Learned estimates of DFT results for real and hypothetical materials (not calculations)

According to ML-r2SCAN+rVV10, amorphous Al51Y32Ni17 oxide (remark: a learned potential made the glass) has a formation energy of -3.3 eV atom⁻¹.

At the ML-r2SCAN+rVV10 level, a film of cubic V₃Sn (110) on orthorhombic Sc₂Te₃ (001) (remark: this method failed a lab check) shows a work of separation per unit area of 2.4 J m-2.

At the ML-r2SCAN+U level, AgBi₂Ge₂Mn₃O₁₂ [Cm] shows an effective mass (holes) of 5 m_0.

According to ML-r2SCAN and r2SCAN+rVV10, Be₂MgTe₃ [Cc] has an electronic part of the relative permittivity (εel) of 6.3.

According to ML-r2SCAN on a learned potential's paths, vacancy-mediated Se self-diffusion in PtSe₂Zr₆ [P6̄2m] (path: the easiest) has an E_mig of 1.7 eV.

According to ML-HSE06 + SOC, the In₀.₈₇₅Ga₀.₁₂₅As/MgSe₀.₉₃₇₅Te₀.₀₆₂₅ interface on InAs₀.₆₂₅P₀.₃₇₅(001) (remark: this method failed a lab check) has a CBO (MgSe₀.₉₃₇₅Te₀.₀₆₂₅ relative to In₀.₈₇₅Ga₀.₁₂₅As) of 1.3 eV.

According to ML-r2SCAN, Co₃Ga₂Ni [Pmm2] has an estimated bandgap energy of 0.0 eV.

At the ML-r2SCAN+rVV10 with HSE06 band edges level, CoAl (110)/wurtzite-structured AlN (101̄0) shows an n-type Schottky barrier height of 3.1 eV.

According to ML-r2SCAN, a (100)-oriented O₃SZn surface [Pbca] has an ionization energy of 7.2 eV.

At the ML-r2SCAN level, Ba6Dy4Te3C2F10 [P1] shows an incompressibility of 55 GPa.

At the ML-r2SCAN with HSE06 band edges level, Ru₂Si deposited on AlN (0001̄) (remark: this method failed a lab check) shows an n-type Schottky barrier height of 2.5 eV.

According to ML-r2SCAN+rVV10 with HSE06 band edges, monolayer PtTe2 on Pb(111) (remark: this method failed a lab check) has an n-type Schottky barrier height of 0.6 eV.

According to ML-r2SCAN, BiNiTm [Cmmm] has an orientation-averaged linear expansion coefficient α(300 K) of 12 ×10⁻⁶ K⁻¹.

At the ML-r2SCAN+rVV10 with HSE06 band edges level, orthorhombic perovskite NdScO₃ (100) contacted by hexagonal NbN (101̄0) (remark: this method failed a lab check; 4f levels left out) shows an n-type Schottky barrier height of 3.1 eV.

At the ML-r2SCAN+rVV10 with HSE06 band edges level, N(P) in InP [F4̄3m] (remark: further charges may be stable) shows an acceptor level (−1/0) above Ev of 1.7 eV.

According to ML-r2SCAN with HSE06 band edges, PtSn deposited on InAlAs₂ (110) (remark: this method failed a lab check) has an n-type Schottky barrier height of 0.6 eV.